Output of a DFT surrogate for real and hypothetical materials:

ML-r²SCAN+rVV10 run on cubic Ba3SnO (100) with a monoclinic Pb2O3 (100) overlayer (remark: this method failed a lab check) finished: W_sep = 1.91 J/m^2
ML-r²SCAN+rVV10 run on orthorhombic TiSi (001) with a C15 YNi2 (100) overlayer (remark: this method failed a lab check) finished: W_sep = 3.34 J/m^2
ML-r²SCAN+rVV10 run on tetragonal MnF2 (100) with a bcc Na (111) overlayer, coincidence cell 2 (remark: this method failed a lab check) finished: W_sep = 0.66 J/m^2
ML-r²SCAN+rVV10 run on marcasite-type OsSb2 (101) with a cubic VN (100) overlayer (remark: this method failed a lab check) finished: W_sep = 1.48 J/m^2
ML-r²SCAN+rVV10 run on monoclinic Ga2Se3 (010) with a rhombohedral AgScO2 (01-12) overlayer, coincidence cell 2 (remark: this method failed a lab check) finished: W_sep = 0.77 J/m^2
ML-r²SCAN+rVV10 run on Fm-3m PbSe(100) on Pnma NiSi(001) (remark: this method failed a lab check) finished: W_sep = 1.20 J/m^2
ML-r²SCAN+rVV10 run on P63/mmc NiAs(10-10) on P63/mmc MoSe2(0001) (remark: this method failed a lab check) finished: W_sep = 0.34 J/m^2
ML-r²SCAN+rVV10 run on cubic SrTiO3 (110) with a cubic BaZrO3 (100) overlayer (remark: this method failed a lab check) finished: W_sep = 1.33 J/m^2
ML-r²SCAN+rVV10 run on monoclinic GaTe (20-1) with a rhombohedral CaCN2 (01-12) overlayer (remark: this method failed a lab check) finished: W_sep = 0.25 J/m^2
ML-r²SCAN+rVV10 run on P-3m1 SrMg2Bi2(0001) on F-43m BN(110) (remark: this method failed a lab check) finished: W_sep = 0.48 J/m^2
ML-r²SCAN+rVV10 run on α-MoGe2 (001) with a cubic CdS (100) overlayer (remark: this method failed a lab check) finished: W_sep = 1.86 J/m^2
ML-r²SCAN+rVV10 run on hexagonal Hf (0001) with a cubic C (110) overlayer (remark: this method failed a lab check) finished: W_sep = 5.85 J/m^2
ML-r²SCAN+rVV10 run on P21/m TaSe3(001) on C2/m Lu2Si2O7(110) (remark: this method failed a lab check) finished: W_sep = 0.36 J/m^2
ML-r²SCAN+rVV10 run on cubic BeSe (110) with a tetragonal FeNi (101) overlayer (remark: this method failed a lab check) finished: W_sep = 1.40 J/m^2
ML-r²SCAN+rVV10 run on cubic TiC (100) with a fluorite-type NiSi2 (111) overlayer (remark: this method failed a lab check) finished: W_sep = 2.25 J/m^2
ML-r²SCAN+rVV10 run on P21/m ZrTe3(001) on C2/c Nb2O5(100), fit 2 (remark: this method failed a lab check) finished: W_sep = 0.33 J/m^2